According to ML-r²SCAN+rVV10, the (213̄4) rhombohedral La₃InO₆ surface in R3̄ has an ionization energy of 4.33 eV.

According to ML-r²SCAN+rVV10, the (0001) surface plane of trigonal thallium aluminum sulfate (TlAl(SO₄)₂) in P3̄m1 has an ionization energy of 6.71 eV.

According to ML-r²SCAN, the (001) surface of Cu2Cd3Ga2S2Cl6 in P-1 has an ionization energy of 5.69 eV.

At the ML-r²SCAN+rVV10 level, the (001) surface of KNaTiO3 in C2/c shows an ionization energy of 5.08 eV.

According to ML-r²SCAN, the (010) monoclinic PbGeSe₄ surface in P2₁/c has an ionization energy of 5.56 eV.

At the ML-r²SCAN level, the (101) surface of RaCaTi2O6 in Cmcm shows an ionization energy of 5.76 eV.

According to ML-r²SCAN+rVV10, the (041) surface of Ag3SbO4 in C2221 has an ionization energy of 5.97 eV.

At the ML-r²SCAN level, the (001) orthorhombic Ba₂TcO₅ surface in Pnma shows an ionization energy of 2.09 eV.

According to ML-r²SCAN, the (100) orthorhombic lutetium molybdate surface has an ionization energy of 8.26 eV.

At the ML-r²SCAN+rVV10 level, the (0001) surface plane of hexagonal strontium telluride (SrTe) in P6₃/mmc shows an ionization energy of 4.97 eV.

At the ML-r²SCAN+U level, the (110) orthorhombic C₂MnGeO₄ surface in Pmn2₁ shows an ionization energy of 5.89 eV.

According to ML-r²SCAN+rVV10, the (112̄0) rhombohedral TlNiF₆ surface in R3̄ has an ionization energy of 9.28 eV.